Machine-learning estimates, not calculations

zinc-blende GaAs in F-43m, Li in an interstitial position complexed with Li in an interstitial position by surrogate hybrid DFT (HSE06) -> binding energy Eb (energy released on pairing) for neutral pair from neutral constituents -0.12 eV
4H-SiC, La dopant on a Si site complexed with a C vacancy defect by estimated hybrid DFT (HSE06) -> binding energy Eb (energy released on pairing) for (La_Si–Vac_C)^• formed from La_Si′ + Vac_C^•• 4.13 eV
alpha-quartz SiO2 in P3221, Ge on Si's site next to P on Si's site by estimated hybrid DFT (HSE06) -> binding energy Eb (energy released on pairing) for EF = Ev + Eg/2 0.09 eV
β-Ga2O3 in C2/m, Ag dopant on a Ga site complexed with a N dopant on an O site by surrogate hybrid DFT (HSE06) -> binding energy Eb (energy released on pairing) for EF = Ev + Eg/2 0.85 eV
2H-MoS2 in P63/mmc, Sn on Mo's site next to a vacancy of Mo by surrogate hybrid DFT (HSE06) -> binding energy Eb (energy released on pairing) for (Sn_Mo–Vac_Mo)′ formed from Sn_Mo^× + Vac_Mo′ 1.01 eV
corundum (Al2O3), Li dopant on an Al site complexed with an Al vacancy defect by estimated hybrid DFT (HSE06) -> binding energy Eb (energy released on pairing) for (Li_Al–Vac_Al)^• formed from Li_Al^× + Vac_Al^• 1.42 eV
o-HfO2 in Pca21, W dopant on a Hf site complexed with a Hf vacancy defect by ML-hybrid DFT (HSE06) -> binding energy Eb (energy released on pairing) for (W_Hf–Vac_Hf)′′′′ formed from W_Hf^× + Vac_Hf′′′′ 0.19 eV
diamond cubic Si, substitutional Al impurity complexed with Na in an interstitial position by estimated hybrid DFT (HSE06) -> binding energy Eb (energy released on pairing) for (Al_Si–Na_i)^× formed from Al_Si′ + Na_i^• 0.57 eV
InGaZnO4 (indium gallium zinc oxide) in P2/m, S dopant on an O site complexed with a S dopant on an O site, an ordered alloy by ML-predicted hybrid DFT (HSE06) -> binding energy Eb (energy released on pairing) for n-type limit, EF = Ec 0.13 eV
α-GaN, Hf dopant on a Ga site complexed with an In dopant on a Ga site by ML-hybrid DFT (HSE06) -> binding energy Eb (energy released on pairing) for n-type limit, EF = Ec 0.02 eV
HfZrO4 (hafnium zirconium oxide) in Pc, Ti dopant on a Zr site complexed with an Y dopant on a Hf site, an ordered alloy by ML-hybrid DFT (HSE06) -> binding energy Eb (energy released on pairing) for (Ti_Zr–Y_Hf)′′ formed from Ti_Zr′ + Y_Hf′ -0.08 eV
monoclinic ZrO2 in P21/c, Si dopant on a Zr site complexed with K in an interstitial position by surrogate hybrid DFT (HSE06) -> binding energy Eb (energy released on pairing) for (Si_Zr–K_i)^• formed from Si_Zr^× + K_i^• 0.78 eV